Estimated by a model fitted to DFT

Crystal	Functional	Remark	Result
Pmmn Cu3Ge(100) on P63/mmc Pt2B(10-10)	ML-r2SCAN+rVV10	-	interface separation energy 2.58 J/m^2
Ag2BaS2(10-11) (P-3m1) covered by V3B4(001) (Immm)	ML-r2SCAN+rVV10	this method failed a lab check: work of separation	interface separation energy 1.58 J/m^2
HfB2(10-11) (P6/mmm) covered by LaRh2(110) (Fd-3m)	ML-r2SCAN+rVV10	-	interface separation energy 3.82 J/m^2
Si(110) (Fd-3m) covered by Cu2CdSnS4(001) (I-42m)	ML-r2SCAN+rVV10	-	interface separation energy 1.33 J/m^2
BaGeF6(11-20) (R-3m) covered by CaMg2Sb2(0001) (P-3m1)	ML-r2SCAN+rVV10	-	interface separation energy 0.5 J/m^2
CaTiO3(001) (Pnma) covered by TiB2(0001) (P6/mmm)	ML-r2SCAN+rVV10	this method failed a lab check: work of separation	interface separation energy 2.92 J/m^2
CaCO3(10-14) (R-3c) covered by NbRu(101) (P4/mmm)	ML-r2SCAN+rVV10	this method failed a lab check: work of separation	interface separation energy 1.09 J/m^2
P63/mmc Tl(0001) on P6/mmm HfB2(10-11)	ML-r2SCAN+rVV10	-	interface separation energy 1.56 J/m^2
interface between Ir(001) and scheelite-structured BaWO4(101)	ML-r2SCAN+rVV10	this method failed a lab check: a work of adhesion's change between two substrates	work of interfacial separation per unit area 0.81 J/m^2
SrAgP(0001) (P63/mmc) covered by MoS2(0001) (R3m)	ML-r2SCAN+rVV10	-	interface separation energy 0.83 J/m^2
P213 CoSi(100) on Fm-3m PbS(100)	ML-r2SCAN+rVV10	this method failed a lab check: work of separation	interface separation energy 1.46 J/m^2
CuI(100) (F-43m) covered by InGaP2(100) (P-4m2) [zincblende (110)]	ML-r2SCAN+rVV10	-	interface separation energy 0.49 J/m^2
Fm-3m Pt(110) on Pm-3m ZrRu(100)	ML-r2SCAN+rVV10	-	interface separation energy 5.92 J/m^2
Pm-3m SrTiO3(100) on Pm-3m KZnF3(100)	ML-r2SCAN+rVV10	-	interface separation energy 2.11 J/m^2
Pnma PtGe(001) on Pm-3m NdCd(100)	ML-r2SCAN+rVV10	-	interface separation energy 3.24 J/m^2
FeAs2(010) (Pnnm) covered by CuInTe2(103) (I-42d)	ML-r2SCAN+rVV10	-	interface separation energy 0.84 J/m^2
AlSb(110) (F-43m) covered by MnPt(110) (P4/mmm)	ML-r2SCAN+rVV10	this method failed a lab check: work of separation	interface separation energy 2.12 J/m^2
InN(10-10) (P63mc) covered by Ca(100) (Fm-3m)	ML-r2SCAN+rVV10	this method failed a lab check: work of separation	interface separation energy 2.09 J/m^2
Li3As(10-10) (P63/mmc) covered by TmTl(111) (Pm-3m)	ML-r2SCAN+rVV10	this method failed a lab check: work of separation	interface separation energy 1.17 J/m^2
HoMg(100) (Pm-3m) covered by Ag(110) (Fm-3m)	ML-r2SCAN+rVV10	-	interface separation energy 2.4 J/m^2
SrO(100) (Fm-3m) covered by Li3Sb(100) (Fm-3m)	ML-r2SCAN+rVV10	-	interface separation energy 0.96 J/m^2
SrN6(001) (Fddd) covered by Ba2Nb5O9(001) (P4/mmm)	ML-r2SCAN+rVV10	this method failed a lab check: work of separation	interface separation energy 1.05 J/m^2
In6WO12(0001) (R-3) covered by Hf(0001) (P63/mmc)	ML-r2SCAN+rVV10	this method failed a lab check: work of separation	interface separation energy 4.54 J/m^2
R-3m RbDyO2(10-14) on R-3m RbSmO2(10-14)	ML-r2SCAN+rVV10	-	interface separation energy 1.46 J/m^2